# Surrogate-model predictions for possibly hypothetical materials (not simulated directly)

[ML-r²SCAN] SrAgCuSiTe4 (Pccn, orthorhombic), temperature: 300: isotopically pure average lattice thermal conductivity at 300 K (r2SCAN, BTE) = 0.54 W/mK
[ML-r2SCAN+rVV10] Na2SiP2 (Ibam), at 300 K: lattice thermal conductivity without isotope scattering = 2.18 W/mK
[ML-r2SCAN+rVV10] ZnGa2SiAs4 (I-4, tetragonal): isotopically pure average lattice thermal conductivity at 300 K (r2SCAN, BTE) = 25.9 W/mK
[ML-r²SCAN] KSb2Se4 (P-1, triclinic): isotopically pure average lattice thermal conductivity at 300 K (r2SCAN, BTE) = 0.58 W/mK